Tm2GeAu2 [P42/mnm, no. 136] has an ML-estimated lattice constant a of approximately 7.71 Å.

KNiBP2O11 [P6122, no. 178] has an ML-estimated lattice constant a of approximately 8.75 Å.

DyTlRh [P-62m, no. 189] has an ML-estimated lattice constant a of approximately 7.56 Å.

CdIr [P4/mmm] has an ML-estimated lattice constant a of approximately 2.388 Å.